# Surrogate-model predictions for known or invented materials (not simulated directly)

## PbB2Se4 (space group I422)
ML-GW (G₀W₀@r²SCAN) results
estimated electronic band gap E_g with SOC included: 2.05 eV

## CuIn2AsO6 (space group R3)
ML-hybrid DFT (HSE06) results
estimated electronic band gap E_g with SOC included: 0.75 eV

## AcBe₂PN₄ (space group I-42m, #121)
ML-hybrid DFT (HSE06) results
estimated electronic band gap E_g with SOC included: 3.64 eV

## La₂TaNbO₂N₄ (space group Pmn2₁, #31)
ML-hybrid DFT (HSE06) results
estimated electronic band gap E_g with SOC included: 1.98 eV